Estimates only: a machine-learned model predicted what each named method would give, and no value below is a calculation or measurement. Some random noise has been added.

Estimated r²SCAN puts the segregation energy for indium on a host lattice site at an interface site in the Cr (bcc)/Ge(100) stack (remark: an idealized interface) at -0.7 eV.
With estimated r²SCAN, the segregation energy (negative when the best interface site is more stable than a site inside the semiconductor) for the Os/Si(110) heterointerface hosting an extra sodium atom between lattice sites (remark: an idealized interface) is about -1.9 eV.
Going by estimated r²SCAN, the best-site segregation energy for carbon on a host lattice site at the Pb/Si(110) interface (remark: an idealized interface) should be -0.6 eV.
Method: estimated r²SCAN; property: dopant segregation energy (best interface site relative to the semiconductor interior, negative if the interface is preferred); structure: substitutional selenium on the Ge site at the boundary between Ge(111) and a film of PtGa$_2$ (remark: an idealized interface); value: -2.26 eV.
The estimated r²SCAN number for the segregation energy (minimum dopant energy over interface sites minus its energy within the semiconductor) of substitutional sulfur in the interfacial region of a-Zr$_{0.6}$Tm$_{0.4}$O$_{1.54}$N$_{0.17}$/Si(100) (remark: an idealized interface; a learned potential made the glass) is -2.05 eV.
Estimated r²SCAN predicts the solute segregation energy (energy with the dopant at its preferred interface site less that with it in the semiconductor) for an interstitial palladium atom at an interface site in the V$_3$Si (A15)/Si(110) stack (remark: an idealized interface) to be -1.6 eV.
With the estimated r²SCAN functional, the dopant segregation energy (best interface site relative to the semiconductor interior, negative if the interface is preferred) for a single vanadium interstitial at the interface of Si(111) with an overlayer of Mg$_2$La (remark: an idealized interface) works out to -1.6 eV.
Property: dopant segregation energy (best interface site relative to the semiconductor interior, negative if the interface is preferred); system: beryllium at a site normally held by Ge at the junction of La$_5$Si$_3$ and Ge(100) (remark: an idealized interface); estimated r²SCAN value: -1.2 eV.
Turning to tungsten at an interstitial site at the boundary between Si(100) and a film of a-Ta$_{0.7}$Ga$_{0.3}$O$_{2.2}$ (remark: an idealized interface; a learned potential made the glass), the estimated r²SCAN solute segregation energy (energy with the dopant at its preferred interface site less that with it in the semiconductor) amounts to 0.40 eV.
For an extra nitrogen atom between lattice sites at the plane of contact between W and SiGe(110) (remark: an idealized interface), the segregation energy (energy change on moving the dopant from inside the semiconductor to its most stable interface site) at the estimated r²SCAN level of theory is about -1.4 eV.
The predicted segregation energy (final minus initial energy as the dopant leaves the semiconductor interior for the best interface site) for a single aluminum interstitial at the Pb/Si(110) interface (remark: an idealized interface), using estimated r²SCAN, is -2.1 eV.
Density functional theory with estimated r²SCAN puts the solute segregation energy (energy with the dopant at its preferred interface site less that with it in the semiconductor) for a single sulfur interstitial sitting between the Mg$_2$La film and the Si(111) surface (remark: an idealized interface) at -3.2 eV.
The table lists the estimated r²SCAN interfacial segregation energy (energy at the preferred interface site, taking the semiconductor interior as zero) for an interstitial boron atom in the interfacial region of Nb$_3$Pt/Si(110) (remark: an idealized interface) as about -4.6 eV.
Estimated r²SCAN predicts the bulk-to-interface segregation energy for a single chromium interstitial at the junction of CoSi$_2$ and Ge(100) (remark: an idealized interface) to be -3.7 eV.
Turning to one sodium atom in an interstitial position placed at the NiSb-on-Si(100) interface (remark: an idealized interface), the estimated r²SCAN segregation energy amounts to -1.5 eV.
